# Estimates from a network trained on simulations for known or invented materials (not first-principles results)

Li3Mg2USe6 (C2/m) by ML-r2SCAN -> high-frequency dielectric constant ε∞ 6.50